ML estimates (not first-principles results).

an ML model of a learned potential run on amorphous As–Se–S (13 at.% As, 54 at.% Se and 33 at.% S) finished: volumetric mass density = 3.4 g/cm³
an ML model of a learned potential run on amorphous Ga–As–Sb–Se–S (17 at.% Ga, 45 at.% As, 11 at.% Sb, 8 at.% Se and 19 at.% S) finished: volumetric mass density = 4.6 g/cm³
an ML model of a learned potential run on amorphous Ga–Sn–As–Te (20 at.% Ga, 6 at.% Sn, 20 at.% As and 54 at.% Te) finished: volumetric mass density = 5.3 g/cm³
an ML model of a learned potential run on amorphous As–Te–S (15 at.% As, 53 at.% Te and 32 at.% S) finished: volumetric mass density = 4.7 g/cm³
an ML model of a learned potential run on amorphous Ga–Ge–As–Se (9 at.% Ga, 21 at.% Ge, 10 at.% As and 60 at.% Se) finished: volumetric mass density = 4.2 g/cm³
an ML model of a learned potential run on amorphous silicon yttrium oxynitride (Si₀.₈₉Y₀.₁₁O₁.₂₅₁N₀.₄₆₃) finished: volumetric mass density = 2.8 g/cm³
an ML model of a learned potential run on amorphous silicon aluminum oxynitride (Si₀.₅₆Al₀.₄₄O₀.₈₉N₀.₅₉₃) finished: volumetric mass density = 2.8 g/cm³
an ML model of a learned potential run on amorphous Si72Sc22Al6 oxynitride with 8% N finished: volumetric mass density = 2.6 g/cm³
an ML model of a learned potential run on amorphous As–Sb–Te–Se (16 at.% As, 16 at.% Sb, 8 at.% Te and 60 at.% Se) finished: volumetric mass density = 4.8 g/cm³
an ML model of a learned potential run on amorphous Al48Ga36Ti16 oxide finished: volumetric mass density = 3.7 g/cm³
an ML model of a learned potential run on amorphous Sb60Y28Mg12 oxide finished: volumetric mass density = 4.6 g/cm³
an ML model of a learned potential run on amorphous gallium scandium tantalum titanium oxynitride (Ga₀.₃₈Sc₀.₂₇Ta₀.₂₃Ti₀.₁₂O₁.₁₃₁N₀.₄₄) finished: volumetric mass density = 5.3 g/cm³
an ML model of a learned potential run on amorphous Ge–Si–S (35 at.% Ge, 16 at.% Si and 49 at.% S) finished: volumetric mass density = 2.8 g/cm³
an ML model of a learned potential run on amorphous S83Mg17 oxynitride with 25% N finished: volumetric mass density = 3.1 g/cm³
an ML model of a learned potential run on amorphous aluminum tantalum oxynitride (Al₀.₇₄Ta₀.₂₆O₁.₄₈₅N₀.₁₈₄) finished: volumetric mass density = 4.7 g/cm³
an ML model of a learned potential run on amorphous As92Sc8 oxide finished: volumetric mass density = 3.5 g/cm³